crystal, space group, functional, formation energy [eV/atom]
LiMo₂Al₂B₂, Cmmm, ML-r²SCAN, -0.37
Cs₂RbOF, P2₁, ML-r2SCAN+rVV10, -1.88